formula & theory & remark & tensile modulus [GPa] \\
\hline
non-crystalline 53.3SnO$_2$-18.3In$_2$O$_3$-28.4ZnO (mol%) & ML-r2SCAN+rVV10 & a learned potential made the glass & 115 \\
non-crystalline 80.4HfO$_2$-16.5TiO$_2$-3.1Al$_2$O$_3$ (mol%) & ML-r2SCAN+rVV10 & a learned potential made the glass & 147 \\
a-Al$_{72}$Zr$_{11}$Si$_{17}$ (mass density 2.917 g cm⁻³) & ML-r2SCAN+rVV10 & a learned potential made the glass & 148 \\
amorphous Si69Hf20Ta11 oxide & ML-r2SCAN+rVV10 & a learned potential made the glass & 70 \\
amorphous Si54La34Ni12 oxide & ML-r2SCAN+rVV10 & a learned potential made the glass & 75 \\
non-crystalline As$_{23}$Ge$_{39}$Se$_{38}$ & ML-r2SCAN+rVV10 & a learned potential made the glass & 32 \\
amorphous Al59P41 oxynitride with 58% N & ML-r2SCAN+rVV10 & a learned potential made the glass & 183 \\
non-crystalline 61.3Ga$_2$O$_3$-38.7SnO$_2$ (mol%) & ML-r2SCAN+rVV10 & a learned potential made the glass & 127 \\
amorphous Fe64B36 oxide & ML-r2SCAN+rVV10 & a learned potential made the glass & 76 \\
non-crystalline 73.9Lu$_2$O$_3$-26.1SiO$_2$ (mol%) & ML-r2SCAN+rVV10 & a learned potential made the glass & 114 \\
non-crystalline 40.8Al$_2$O$_3$-33.8PbO-25.4ZrO$_2$ (mol%) & ML-r2SCAN+rVV10 & a learned potential made the glass & 85 \\
non-crystalline 38.9Ta$_2$O$_5$-43.1ZrO$_2$-18.1TeO$_2$ (mol%) & ML-r2SCAN+rVV10 & a learned potential made the glass & 94 \\
amorphous Bi70Y30 oxide & ML-r2SCAN+rVV10 & a learned potential made the glass & 51 \\
non-crystalline 46Lu$_2$O$_3$-54HfO$_2$ (mol%) & ML-r2SCAN+rVV10 & a learned potential made the glass & 131 \\
non-crystalline Ge$_{36}$Si$_{24}$In$_{12}$Te$_{28}$ & ML-r2SCAN+rVV10 & a learned potential made the glass & 51 \\
non-crystalline Ru$_{52}$Te$_{27}$Ag$_{21}$ & ML-r2SCAN+rVV10 & a learned potential made the glass & 66 \\
amorphous Ni73Te27 oxide & ML-r2SCAN+rVV10 & a learned potential made the glass & 74 \\
non-crystalline 61HfO$_2$-29TiO$_2$-6ZrO$_2$-4SiO$_2$ (mol%) & ML-r2SCAN+rVV10 & a learned potential made the glass & 138 \\
amorphous Ge49Te31Se20 & ML-r2SCAN+rVV10 & a learned potential made the glass & 29 \\
amorphous Hf67Na33 & ML-r2SCAN & a learned potential made the glass; the modulus is about 15% above a fully relaxed glass's & 42 \\
non-crystalline 61SnO$_2$-26TiO$_2$-13MgO (mol%) & ML-r2SCAN+rVV10 & a learned potential made the glass & 127 \\
non-crystalline 94.2Al$_2$O$_3$-5.8TiO$_2$ (mol%) & ML-r2SCAN+rVV10 & a learned potential made the glass & 163 \\
non-crystalline 31.2Ga$_2$O$_3$-61.1SiO$_2$-7.6Y$_2$O$_3$ (mol%) & ML-r2SCAN+rVV10 & a learned potential made the glass & 81 \\
amorphous Ge20Se24Te56 & ML-r2SCAN+rVV10 & a learned potential made the glass & 18 \\